Estimates, from a fitted model

Properties of AsO3
ML-estimated Debye temperature: 720 kelvin

Room-temperature ML-estimated Debye temperature of W0.9Mo0.1: 386 K

TmRu2 has an ML-estimated Debye temperature that is 242 kelvins.

The ML-estimated Debye temperature of SrAl2As2 lies near 780 K.